# Properties predicted by machine learning (not first-principles results)

ML-r2SCAN predicts that In5Nb6Sb in Immm has a reflectivity (633 nm) of 52.6 %.
ML-r2SCAN+rVV10 gives AcBrClF in R3m a net spin moment of 0.000 μB per atom.
ML-r2SCAN gives CoTiNi in Cmcm a universal elastic anisotropy (AU) of 1.14.
ML-r2SCAN gives La3TiRe5 in R-3m a V/N of 20.3 Å³/atom.
ML-r2SCAN+rVV10 predicts that VNTe in Pmmn has a V/N of 18.2 Å³/atom.
ML-r2SCAN+U and HSE06 predicts that Ag2NiW2O8 in P-1 has an integrated intensity of the strongest infrared absorption band of 2135 km/mol.
ML-r2SCAN predicts that Rh3Hg2P in P4_132 has an interband ε2 at 5 eV of 8.6.
ML-r2SCAN0 predicts that Ba9Sr17NiO27 in P3m1 has a V/N of 18.1 Å³/atom.
ML-r2SCAN gives NiCu3Al2 in Cmmm a reflectance at the local minimum of the reflection spectrum of 46.0 %.
ML-r2SCAN gives RbC4N5 in P21/c an electron DOS effective mass of 10.0 m_e.
ML-r2SCAN+rVV10 predicts that MgTe2(110) grown on CaZn2P2(0001) has a dipole-induced potential shift at the interface of 0.17 eV.
ML-r2SCAN gives CaMn4O8 in I4/m a T_ord (mean field) of 245 K.
ML-r2SCAN gives InYPd4 in F-43m an interband ε2 at 1.25 eV of 30.5.
ML-r2SCAN predicts that In3Ga4Al4 in Immm has a ρλ product along the least favorable axis of 13.3 ×10⁻¹⁶ Ω m².
ML-r2SCAN+rVV10 shifted to the HSE06 gap predicts that CsNaTe5 in Cm has a birefringence at a wavelength of 589 nm of 1.58.
ML-r2SCAN+rVV10 predicts that Rb3Be2P3 in P2_1/c has an electron DOS effective mass of 2.42 m_e.
ML-r2SCAN predicts that Zr7Al7Fe7Cu7Rh3Au7 in P63mc has a L* of 78.1.
ML-r2SCAN gives SrCaAu4Sn2 in P-6m2 an elastic stiffness C11 of 119 GPa.
ML-r2SCAN+U gives PO2 in P4_2/mnm an estimated ∂Eg/∂(ln V) of -0.10 eV.
ML-r2SCAN+rVV10 gives Cs2ZnAsH in P2_1/m an effective electron mass in the c direction of 0.91 m_e.
ML-HSE06 gives Y3ScSe6 in Cmc21 an estimated lowest direct bandgap of 2.39 eV.
ML-r2SCAN gives LaPt2GaSi in P4/nmm a Debye temperature θD of 229 K.
ML-r2SCAN gives TiZr3Rh8 in P3m1 an elastic stiffness C44 of 60.1 GPa.
ML-r2SCAN gives W5Zr3N8 in R-3m an interband ε2 at 2 eV of 12.3.